Estimated by a model fitted to DFT

formula & space group & case & functional & result \\
\hline
HfZrO4 & Pc & Te(i)^+6, ordered ferroelectric & ML-HSE06 & migration barrier 2.8 eV \\
GaP & - & Au(i), q = +1, zinc-blende & ML-HSE06 & migration enthalpy 0.53 eV \\
SiC & P63mc & Co atom at an interstitial site, q = +1, 4H & estimated r2SCAN & migration barrier 2.21 eV \\
TaN & P-6m2 & C_Ta + V_Ta complex, WC-type & estimated r2SCAN & kinetic barrier to long-range diffusion 3.76 eV \\
ZnS & - & -1 state of F_S + V_S complex, zinc-blende & estimated HSE06 & migration barrier 2.58 eV \\
tetragonal GeO$_{2}$ & P4$_{2}$/mnm & interstitial vanadium diffusion, rutile, +1 charge state & estimated r2SCAN meta-GGA & migration barrier 0.95 eV \\
SiGe & F-43m & interstitial aluminum diffusion, ordered zinc-blende, charge -1 & ML-estimated r2SCAN & migration barrier 1.11 eV \\
Y3Al5O12 & Ia-3d & migration of interstitial tantalum, garnet, charge +1 & ML-r2SCAN & diffusion barrier 1.25 eV \\
Sc2O3 & Ia-3, #206 & diffusion of interstitial vanadium, bixbyite, q = +2 & ML-DFT-r2SCAN & migration barrier 2.3 eV \\
GaSb & - & Sc_Ga-V_Ga pair carrying total charge +1, zinc-blende & surrogate r2SCAN & migration energy 1.76 eV \\
monoclinic ZrO2 & - & Te_O–V_O complex with charge +2 & estimated HSE06 & migration barrier 2.75 eV \\
β-Si3N4 & - & Mn_i in charge state +1 & ML-predicted HSE06 & migration barrier 0.21 eV \\
crystalline InGaZnO4, with Ga and Zn ordered in rows & - & interstitial B atoms in charge state -1 & ML-r2SCAN & migration barrier 1.57 eV \\
zircon, ZrSiO4 & - & Re(i) [+2] & ML-r2SCAN & migration barrier 1.35 eV \\
HfO2 & P21/c & Fe atom at an interstitial site in charge state +3, monoclinic & estimated r2SCAN & migration energy 3.34 eV \\
GaAs & - & diffusing Pd interstitials, q = 0, zinc-blende & ML-estimated r2SCAN & migration enthalpy 0.35 eV \\